{"compound": "Co3Zn4", "space_group": "R-3m, No. 166", "method": "ML-r²SCAN", "spin polarization P at the Fermi energy [%]": -31}